Output of a DFT surrogate for possibly hypothetical materials (not simulated directly):

ML-r²SCAN+rVV10 gives In4Se3(010) (Pnnm)/MgSiN2(100) (Pna21) (remark: this method failed a lab check) a work of separation of 0.8 J/m². ML-DFT (r2SCAN) gives Ge/Zr site exchange in ZrGe2 (Cmcm, no. 63) (charge: 0) an energy to exchange two nearby atoms of 3.4 eV. an ML model of a dielectric-dependent hybrid + spin-orbit coupling gives the β-Al0.25In0.5Ga1.25O3/β-Ga1.5In0.5O3 interface, strained to β-In0.5Ga1.5O3 (001) (remark: this method failed a lab check) an electron barrier from the first layer into the second of -0.1 eV. ML-DFT (r2SCAN) predicts that a neutral cobalt vacancy (Vac_Co) in V3Co3Pt2 (Pmmm, no. 47) (Co-rich growth conditions) has a formation energy of 1.9 eV. ML-hybrid DFT (HSE06) predicts that Cs2Sr2TiTa2O10 (Fmm2, no. 42) has a predicted band gap of 3.5 eV. ML-r²SCAN with HSE06's shift gives a-Ga21Zr15.8O63.2 (remark: a learned potential made the glass; this method failed a lab check) a predicted Tauc gap of 4.8 eV. ML-DFT (r2SCAN) predicts that a dilute solid solution of silver in fcc In has a heat of solution from its element of 0.2 eV. ML-DFT (r2SCAN) gives C/Au site exchange in Ti6Au3C5 (C2/m, no. 12) (charge: 0) an energy to exchange two nearby atoms of 3.8 eV. ML-HSE06 + spin-orbit coupling predicts that the AlP0.125As0.875/In0.0625Al0.375Ga0.5625As interface, strained to Ge (110) (remark: this method failed a lab check) has a hole barrier from the first layer into the second of -0.5 eV. ML-r²SCAN+rVV10 with HSE06 band edges predicts that the ThO2(110) (Fm-3m)/ZrSiO4(110) (I41/amd) heterojunction has a valence offset (film less substrate) of 1.0 eV. ML-DFT (r2SCAN) gives RbV3O8 (P21/m, no. 11) a hole mass of 8 m_e. ML-DFT (r2SCAN) gives a-In26.9Ga6W4.5O62.7 (remark: a learned potential made the glass) a static dielectric constant of 16. ML-DFT (r2SCAN) predicts that Ca/InP(001) has an interface energy of -3.2 J/m². ML-hybrid DFT (HSE06) predicts that Na2InNpCl8 (P-1, no. 2) has a predicted band gap of 2.5 eV. ML-r²SCAN+rVV10 predicts that Cu(110) (Fm-3m)/YTaO4(010) (P2/c) (remark: this method failed a lab check) has a work of separation of 0.8 J/m². ML-r²SCAN+rVV10 gives AgScV2Te4 (Pmna, no. 53) a bulk modulus of 59 GPa.